Calculated results with some random noise added

approximate DFT-HSE06 run on HfZrO4 (Pc), Sr on Hf's site next to Y on Hf's site, an ordered alloy (remark: the host may rearrange around Sr_Hf–Y_Hf(+1)) finished: transition level above valence band (+1/0) = 0.79 eV
approximate DFT-HSE06 run on 2H-tungsten disulphide, nitrogen-for-sulfur substitution (N_{S}) finished: transition level above valence band (0/-1) = -0.32 eV
approximate DFT-HSE06 run on 4H-silicon carbide (P6_3mc), silicon-silicon pair (Si_{C}–Si_{C}) finished: binding energy (positive if they attract) (Si_C(+1) + Si_C(+1) → Si_C–Si_C(+2)) = 1.29 eV
approximate DFT-HSE06 run on h-boron nitride (P6_3/mmc), oxygen-vacancy pair (O_{N}–V_{N}) (remark: O_N–v_N(+1) has rearranged away from the named sites; O_N–v_N can rearrange into a lower defect) finished: binding energy (positive if they attract) (between neutral defects) = -0.56 eV
approximate DFT-r2SCAN run on monoclinic hafnia, silicon–vacancy pair moving on the hafnium sublattice, q=-4 finished: migration barrier (along [1 -1 -1]) = 4.74 eV
approximate DFT-HSE06 run on monoclinic gallium(III) oxide, sulfur-vacancy pair (S_{O}–V_{Ga}) (remark: S_O–v_Ga(+3) can rearrange into a lower defect; S_O–v_Ga can rearrange into a lower defect) finished: transition level below conduction band (+3/0) = 1.97 eV
approximate DFT-HSE06 run on c-boron arsenide, beryllium-hydrogen pair (Be_{B}–H_{i}) finished: binding energy (positive if they attract) (Be_B(-1) + H_i(+1) → Be_B–H_i(0)) = 1.54 eV
approximate DFT-HSE06 run on monoclinic ZrO2 (P21/c), Sr on Zr's site next to interstitial H finished: binding energy (positive if they attract) (Sr_Zr(-2) + H_i(+1) → Sr_Zr–H_i(-1)) = 0.66 eV
approximate DFT-HSE06 run on theta-aluminum oxide, nitrogen-vacancy pair (N_{O}–V_{Al}) (remark: N_O–v_Al(-3) may not be converged; N_O–v_Al can rearrange into a lower defect; v_Al(-3) may not be converged) finished: binding energy (positive if they attract) (N_O(0) + v_Al(-3) → N_O–v_Al(-3)) = -0.09 eV
approximate DFT-HSE06 run on silicon, diffusion of interstitial tin, q=0 (remark: In r2SCAN a form with the displaced host atom further from the guest, or the host further rearranged, lies up to 0.1 eV below the lowest compact form) finished: migration barrier (in all three dimensions) = 1.06 eV
approximate DFT-HSE06 run on β-silicon nitride, hafnium-vacancy pair (Hf_{Si}–V_{Si}) (remark: Hf_Si–v_Si(-4) may not be converged; Hf_Si–v_Si can rearrange into a lower defect; some electrons of Hf_Si(-2) may be the host's own; v_Si(-4) may not be converged; v_Si can rearrange into a lower defect) finished: binding energy (positive if they attract) (Fermi level at the conduction band's bottom) = 0.56 eV
approximate DFT-HSE06 run on bixbyite scandia, nitrogen-vacancy pair (N_{O}–V_{Sc}) finished: transition level below conduction band (+1/0) = 3.99 eV
approximate DFT-HSE06 run on wurtzite GaN (P63mc), Mg on Ga's site next to a vacancy of Ga (remark: the host may rearrange around Mg_Ga–v_Ga(0); Mg_Ga–v_Ga can rearrange into a lower defect) finished: binding energy (positive if they attract) (between neutral defects) = 0.85 eV
approximate DFT-HSE06 run on tetragonal rutile stannic oxide, calcium-for-tin substitution (Ca_{Sn}) (remark: the host may rearrange around Ca_Sn(+2)) finished: transition level above valence band (+2/+1) = 0.21 eV
approximate DFT-HSE06 run on bixbyite indium(III) oxide (Ia-3), titanium-oxygen pair (Ti_{In}–O_{i}) finished: transition level above valence band (+2/+1) = 0.73 eV
approximate DFT-HSE06 run on aluminum nitride, hafnium-titanium pair (Hf_{Al}–Ti_{Al}) (remark: at or just beyond a band edge in HSE06) finished: transition level above valence band (-1/-2) = 5.77 eV
approximate DFT-HSE06 run on cubic diamond (carbon), aluminum-arsenic pair (Al_{C}–As_{C}) finished: binding energy (positive if they attract) (Al_C(0) + As_C(+1) → Al_C–As_C(+1)) = 0.13 eV
approximate DFT-HSE06 run on indium(III) phosphide, silicon-vacancy pair (Si_{In}–V_{P}) finished: transition level above valence band (+1/0) = 1.04 eV
approximate DFT-r2SCAN run on wurtzite beryllia, diffusion of interstitial copper, q=0, unpaired electrons: 1 finished: migration barrier (within the (0 0 1) plane) = 0.13 eV
approximate DFT-r2SCAN run on gallium(III) arsenide, calcium–vacancy pair moving on the gallium sublattice, q=-4 (remark: The guest and the vacancy have formal charges of one sign, so they may repel, and be kept together only by the definition; The r2SCAN search in 216 sites also met a path whose top is at only about 1.9 eV; The lowest form's or the saddle's largest moves, in the smaller cell and then in HSE06, add up to over 0.8 Å, so HSE06's value is less sure) finished: migration barrier (in all three dimensions) = 1.85 eV
approximate DFT-HSE06 run on magnesia, boron-sodium pair (B_{Mg}–Na_{Mg}) finished: transition level above valence band (+1/0) = -0.06 eV
approximate DFT-HSE06 run on zinc-blende ZnSe (F-43m), vacancy of Se next to a vacancy of Se finished: transition level above valence band (+4/+2) = 0.49 eV
approximate DFT-HSE06 run on low quartz (silicon dioxide), sulfur-potassium pair (S_{O}–K_{i}) (remark: the host may rearrange around S_O–K_i(0)) finished: binding energy (positive if they attract) (between neutral defects) = 0.27 eV
approximate DFT-HSE06 run on zinc(II) oxide, copper-fluorine pair (Cu_{Zn}–F_{O}) finished: binding energy (positive if they attract) (Cu_Zn(0) + F_O(+1) → Cu_Zn–F_O(+1)) = -0.03 eV